# Machine-learning estimates for known or invented materials (not calculations)

1. Al-terminated 211 MAX-type Ti2AlN(0001)–Pt(111) interface: ML-r²SCAN+rVV10 (remark: this method failed a lab check) interface separation energy 5.0 J m-2
2. Al2O3(100) [C2/m]/SnSe(100) [Pnma]: ML-r²SCAN+rVV10 with HSE06 band edges VBO (Al2O3 relative to SnSe) -3.2 eV
3. a-In0.26As0.18P0.06Se0.5: ML-r²SCAN+rVV10 (remark: a learned potential made the glass) E 29 GPa
4. InNb14Ta in Cmmm: ML-DFT (r2SCAN) formation energy per atom 0.0 eV atom⁻¹
5. Zn in the Au matrix (T = 900 K): ML-DFT (r2SCAN) grain boundary segregation free energy -0.2 eV
6. amorphous Zn52Co34Ba14 oxide: ML-r²SCAN+rVV10 (remark: a learned potential made the glass) density ρ 5.5 g/cc
7. TbSF in P4/nmm, As dopant on a S site (As_S): ML-hybrid DFT (HSE06) (remark: further charges may be stable; 4f levels left out) (0/+1) defect level above the top of the valence band 0.8 eV
8. IrLi4BaO4 in P6_3mc, at 300 K: ML-DFT (r2SCAN) isotopically pure lattice thermal conductivity 3.2 W/(m·K)
9. Hf3MgTi7AlN13 in P4mm, (101) surface: ML-DFT (r2SCAN) work function Φ 3.0 eV
10. bilayer Pd2TlS3: ML-r²SCAN+rVV10 (remark: this method failed a lab check) separation energy per unit area 0.50 J m-2
11. β-In0.25Ga1.75O3/β-Al0.25In0.25Ga1.5O3 (substrate: β-Al1.25Ga0.75O3(−201)): an ML model of a dielectric-dependent hybrid + SOC (remark: this method failed a lab check) CBO (β-Al0.25In0.25Ga1.5O3 relative to β-In0.25Ga1.75O3) 0.2 eV
12. Lu2BaS4 in Pnma, (101) slab: ML-DFT (r2SCAN) γ_surf 0.8 J m-2
13. CoMoY2 in Cc: ML-DFT (r2SCAN) formation energy per atom 0.0 eV atom⁻¹
14. La5Rh3Ru2 in I213: ML-DFT (r2SCAN) predicted E_gap 0.0 eV
15. amorphous SiO2/HfO2 stack with an oxide layer whose cations are 50% silver and 50% strontium: ML-DFT (r2SCAN) (remark: a learned potential made the glass; this method failed a lab check; the HfO2 is largely crystalline) ΔV_T -1.17 V
16. Al2S3 in I2_13, (110) slab: ML-DFT (r2SCAN) ionisation energy 6.6 eV